Machine-learning estimates, not calculations

| compound | theory | remark | result |
|---|---|---|---|
| Fm-3m PtIn2(111) on R-3m KYS2(10-14) | surrogate r2SCAN+rVV10 | this method failed a lab check: work of separation | work of interfacial separation 0.69 J m⁻² |
| Cmmm Ta5B6(010) on P4/nmm PaAs2(001) | surrogate r2SCAN+rVV10 | - | work of interfacial separation 2.41 J m⁻² |
| P63/mmc Lu(10-11) on P213 RhSi(100) | surrogate r2SCAN+rVV10 | - | work of interfacial separation 3.64 J m⁻² |
| Fd-3m Si(100) on Fm-3m TmN(100) | surrogate r2SCAN+rVV10 | - | work of interfacial separation 1.61 J m⁻² |
| scheelite-structured SrMoO4(112) with a Ni(111) overlayer | surrogate r2SCAN+rVV10 | this method failed a lab check: a work of adhesion's change between two substrates | work of separation (WoS) 0.88 J m⁻² |
| P63/mmc ScTe(10-11) on Fm-3m Ni(111) | surrogate r2SCAN+rVV10 | - | work of interfacial separation 3.06 J m⁻² |
| Fm-3m Co2FeAl(111) on Fm-3m K2PdCl6(111) | surrogate r2SCAN+rVV10 | this method failed a lab check: work of separation | work of interfacial separation 1.69 J m⁻² |
| Pm-3n V3Si(100) on F-43m ScAuSn(110) | surrogate r2SCAN+rVV10 | this method failed a lab check: work of separation | work of interfacial separation 2.86 J m⁻² |
| Pbcn CaNb2O6(100) on R-3m CdCN2(11-20) | surrogate r2SCAN+rVV10 | - | work of interfacial separation 0.89 J m⁻² |
| I4/m Zr5Te4(110) on P63/mmc AgAlO2(11-20) | surrogate r2SCAN+rVV10 | this method failed a lab check: work of separation | work of interfacial separation 1.25 J m⁻² |
| Fd-3m LiGa(111) on Fm-3m Cu(110) | surrogate r2SCAN+rVV10 | - | work of interfacial separation 2 J m⁻² |
| I4/mmm PbF4(001) on P4/mmm K2PtCl4(001) | surrogate r2SCAN+rVV10 | - | work of interfacial separation 0.41 J m⁻² |
| calcium hexaboride-structured LaB6(111) with an Au(111) overlayer | surrogate r2SCAN+rVV10 | this method has passed no lab check, and failed one on pairs that react | work of separation (WoS) 1.41 J m⁻² |
| Pb(001) on LiAlO2(100) (γ-LiAlO2 structure) | surrogate r2SCAN+rVV10 | this method failed a lab check: a work of adhesion's change between two substrates | work of separation (WoS) 0.32 J m⁻² |
| Pm-3n Cr3Si(100) on Fm-3m NaI(110) | surrogate r2SCAN+rVV10 | this method failed a lab check: work of separation | work of interfacial separation 0.78 J m⁻² |
| Fm-3m LaH2(111) on Pnma GdGaO3(110) | surrogate r2SCAN+rVV10 | this method failed a lab check: work of separation | work of interfacial separation 1.44 J m⁻² |
| P6/mmm SrAg5(0001) on Fm-3m SrCl2(111) | surrogate r2SCAN+rVV10 | this method failed a lab check: work of separation | work of interfacial separation 0.4 J m⁻² |
| Cmcm TiSi2(001) on P6/mmm ScB2(11-20) | surrogate r2SCAN+rVV10 | - | work of interfacial separation 3.21 J m⁻² |
| C2/m NbTe2(10-1) on Pm-3n Nb3Sn(100) | surrogate r2SCAN+rVV10 | - | work of interfacial separation 1.79 J m⁻² |
| Pm-3m LaZn(110) on Fm-3m Mg2Ge(110) | surrogate r2SCAN+rVV10 | this method failed a lab check: work of separation | work of interfacial separation 1.66 J m⁻² |
| Pm-3m LaMg(110) on Cmce CoGe2(111) | surrogate r2SCAN+rVV10 | - | work of interfacial separation 2.57 J m⁻² |
| P41212 Ti5Si4(001) on P-31m CdAs2O6(10-10) | surrogate r2SCAN+rVV10 | this method failed a lab check: work of separation | work of interfacial separation 4.2 J m⁻² |
| I4/mmm Hf3Te2(001) on P42/n Zr3Ge(100) | surrogate r2SCAN+rVV10 | - | work of interfacial separation 1.43 J m⁻² |
| SiC(110) (zinc blende type) with a Mo(110) overlayer | surrogate r2SCAN+rVV10 | this method failed its lab check | work of separation (WoS) 4.04 J m⁻² |
| P42/mnm IrO2(100) on P63/mmc Ti2GaC(0001) | surrogate r2SCAN+rVV10 | - | work of interfacial separation 6.09 J m⁻² |
| Fm-3m Cu(110) on Pnma Cr3C2(101) | surrogate r2SCAN+rVV10 | - | work of interfacial separation 3.27 J m⁻² |
| P4/mmm CoPt(101) on I4/mmm Y2BiO2(001) | surrogate r2SCAN+rVV10 | - | work of interfacial separation 3.13 J m⁻² |
| Pmn21 Te2SO7(110) on Pnma Sn2S3(001) | surrogate r2SCAN+rVV10 | - | work of interfacial separation 0.27 J m⁻² |
| I4/mmm TiGa3(001) on Fm-3m InTe(111) | surrogate r2SCAN+rVV10 | - | work of interfacial separation 1.48 J m⁻² |
| Pa-3 CuS2(100) on Cmc21 BaMgF4(010) | surrogate r2SCAN+rVV10 | this method failed a lab check: work of separation | work of interfacial separation 0.3 J m⁻² |
| Pnma Ir3Si4(100) on P-62m CaP(10-10) | surrogate r2SCAN+rVV10 | this method failed a lab check: work of separation | work of interfacial separation 2.04 J m⁻² |
| P63/mmc Ti2GaN(0001) on P6/mmm MgB2(10-11) | surrogate r2SCAN+rVV10 | - | work of interfacial separation 4.04 J m⁻² |